LaGa0.75Sc0.25O3/K0.5Na0.5TaO3 heterojunction on a (001) KTaO3 substrate
functional: an ML model of a dielectric-dependent hybrid with spin–orbit coupling
remark: this method failed a lab check
CBO (K0.5Na0.5TaO3 relative to LaGa0.75Sc0.25O3): -2.59 eV

Y0.5Bi0.5ScO3/YLuO3 heterojunction on a (001) Sr0.5Ca0.5TiO3 substrate
functional: an ML model of a dielectric-dependent hybrid with spin–orbit coupling
remark: this method failed a lab check
CBO (YLuO3 relative to Y0.5Bi0.5ScO3): 1.75 eV

Ba0.5Sr0.5HfO3/BaZr0.25Ti0.75O3 on Sr0.5Pb0.5Zr0.5Hf0.5O3(001)
functional: an ML model of a dielectric-dependent hybrid with spin–orbit coupling
remark: this method failed a lab check
CBO (BaZr0.25Ti0.75O3 relative to Ba0.5Sr0.5HfO3): -2.11 eV

β-In0.5Ga1.5O3/β-Al0.25Ga1.75O3 heterojunction on a (001) β-Al0.25Ga1.75O3 substrate
functional: an ML model of a dielectric-dependent hybrid with spin–orbit coupling
remark: this method failed a lab check
CBO (β-Al0.25Ga1.75O3 relative to β-In0.5Ga1.5O3): 0.56 eV

β-In0.25Ga1.75O3/β-Al1.25Ga0.75O3 heterojunction on a (010) β-Al0.75Ga1.25O3 substrate
functional: an ML model of a dielectric-dependent hybrid with spin–orbit coupling
remark: this method failed a lab check
CBO (β-Al1.25Ga0.75O3 relative to β-In0.25Ga1.75O3): 1.64 eV

KTa0.75Sb0.25O3/Ba0.5Pb0.5HfO3 heterojunction on a (001) PbHfO3 substrate
functional: an ML model of a dielectric-dependent hybrid with spin–orbit coupling
remark: this method failed a lab check
CBO (Ba0.5Pb0.5HfO3 relative to KTa0.75Sb0.25O3): 1.21 eV

K0.5Na0.5Ta0.25Nb0.75O3/SrSnO3 on YScO3(001)
functional: an ML model of a dielectric-dependent hybrid with spin–orbit coupling
remark: this method failed a lab check
CBO (SrSnO3 relative to K0.5Na0.5Ta0.25Nb0.75O3): 0.76 eV

Sr0.5Ca0.5TiO3/Na0.5Ag0.5TaO3 heterojunction on a (001) AgTaO3 substrate
functional: an ML model of a dielectric-dependent hybrid with spin–orbit coupling
remark: this method failed a lab check
CBO (Na0.5Ag0.5TaO3 relative to Sr0.5Ca0.5TiO3): 0.15 eV

Ba0.5Pb0.5Hf0.5Ti0.5O3/PbZr0.5Ti0.5O3 heterojunction on a (001) SrZrO3 substrate
functional: an ML model of a dielectric-dependent hybrid with spin–orbit coupling
remark: this method failed a lab check
CBO (PbZr0.5Ti0.5O3 relative to Ba0.5Pb0.5Hf0.5Ti0.5O3): -0.10 eV

KTa0.5Sb0.5O3/SrSnO3 heterojunction on a (001) KTaO3 substrate
functional: an ML model of a dielectric-dependent hybrid with spin–orbit coupling
remark: this method failed a lab check
CBO (SrSnO3 relative to KTa0.5Sb0.5O3): -0.60 eV

SrZrO3/LaAlO3 on PbZr0.25Ti0.75O3(001)
functional: an ML model of a dielectric-dependent hybrid with spin–orbit coupling
remark: this method failed a lab check
CBO (LaAlO3 relative to SrZrO3): -0.10 eV

LaAl0.75Y0.25O3/LaScO3 heterojunction on a (001) KTaO3 substrate
functional: an ML model of a dielectric-dependent hybrid with spin–orbit coupling
remark: this method failed a lab check
CBO (LaScO3 relative to LaAl0.75Y0.25O3): 0.02 eV

β-Al1.25Ga0.75O3/β-Al0.5In0.5GaO3 heterojunction on a (001) β-Al0.75Ga1.25O3 substrate
functional: an ML model of a dielectric-dependent hybrid with spin–orbit coupling
remark: this method failed a lab check
CBO (β-Al0.5In0.5GaO3 relative to β-Al1.25Ga0.75O3): -1.27 eV

Ba0.5Ca0.5Zr0.75Sn0.25O3/SrSnO3 heterojunction on a (001) SrSnO3 substrate
functional: an ML model of a dielectric-dependent hybrid with spin–orbit coupling
remark: this method failed a lab check
CBO (SrSnO3 relative to Ba0.5Ca0.5Zr0.75Sn0.25O3): -1.87 eV

Ca0.5Pb0.5Zr0.75Hf0.25O3/SrTiO3 heterojunction on a (001) NdScO3 substrate
functional: an ML model of a dielectric-dependent hybrid with spin–orbit coupling
remark: this method failed a lab check
CBO (SrTiO3 relative to Ca0.5Pb0.5Zr0.75Hf0.25O3): -1.74 eV

Sr0.5Ca0.5SnO3/SrHfO3 heterojunction on a (001) La0.5Y0.5Ga0.5Sc0.5O3 substrate
functional: an ML model of a dielectric-dependent hybrid with spin–orbit coupling
remark: this method failed a lab check
CBO (SrHfO3 relative to Sr0.5Ca0.5SnO3): 1.77 eV

β-Ga2O3/β-AlIn0.25Ga0.75O3 heterojunction on a (001) β-Al0.75In0.25GaO3 substrate
functional: an ML model of a dielectric-dependent hybrid with spin–orbit coupling
remark: this method failed a lab check
CBO (β-AlIn0.25Ga0.75O3 relative to β-Ga2O3): 0.53 eV

β-Al0.75In0.5Ga0.75O3/β-AlIn0.25Ga0.75O3 heterojunction on a (010) β-Al0.5Ga1.5O3 substrate
functional: an ML model of a dielectric-dependent hybrid with spin–orbit coupling
remark: this method failed a lab check
CBO (β-AlIn0.25Ga0.75O3 relative to β-Al0.75In0.5Ga0.75O3): 0.72 eV

CaZr0.75Sn0.25O3/LaScO3 on Sr0.5Pb0.5Hf0.75Sn0.25O3(001)
functional: an ML model of a dielectric-dependent hybrid with spin–orbit coupling
remark: this method failed a lab check
CBO (LaScO3 relative to CaZr0.75Sn0.25O3): 0.42 eV

LaAl0.25In0.75O3/NaSbO3 heterojunction on a (001) KTaO3 substrate
functional: an ML model of a dielectric-dependent hybrid with spin–orbit coupling
remark: this method failed a lab check
CBO (NaSbO3 relative to LaAl0.25In0.75O3): -3.31 eV

BiAl0.25Y0.75O3/SrSnO3 heterojunction on a (001) Ca0.5Pb0.5Zr0.5Hf0.5O3 substrate
functional: an ML model of a dielectric-dependent hybrid with spin–orbit coupling
remark: this method failed a lab check
CBO (SrSnO3 relative to BiAl0.25Y0.75O3): -0.90 eV

La0.5Bi0.5LuO3/SrHf0.5Ti0.5O3 on NdGaO3(001)
functional: an ML model of a dielectric-dependent hybrid with spin–orbit coupling
remark: this method failed a lab check
CBO (SrHf0.5Ti0.5O3 relative to La0.5Bi0.5LuO3): -0.32 eV

Ba0.5Sr0.5Zr0.25Ge0.75O3/SrGeTe3 on NdScO3(001)
functional: an ML model of a dielectric-dependent hybrid with spin–orbit coupling
remark: this method failed a lab check
CBO (SrGeTe3 relative to Ba0.5Sr0.5Zr0.25Ge0.75O3): -0.50 eV

BaZrO3/KTaO3 on BaSnO3(001)
functional: an ML model of a dielectric-dependent hybrid with spin–orbit coupling
remark: this method failed a lab check
CBO (KTaO3 relative to BaZrO3): -1.38 eV